rhombohedral Al7S10 (R32) (T/K = 300) was studied in ML-r2SCAN, where its median heat-carrier MFP equals 137 nm.

Within ML-r2SCAN, tetragonal CaSc4Zn5 (P4/mmm) is found to have a wavelength of the reflectance dip of 455 nm.

Within ML-r²SCAN+U, Ba3CaZn2Cr2FeF21 (Imm2) is found to have a gap to the next-higher conduction band in the same spin channel of 0.0 eV.

orthorhombic Ba3Ga4Sn4 (Immm) was studied in ML-r2SCAN, where its reflectivity for light of wavelength 633 nm equals 50 %.